Td-WTe2/1L SnSe contact
functional: ML-r²SCAN+rVV10 with HSE06 band edges
remark: this method failed a lab check
n-type barrier height: 1.34 eV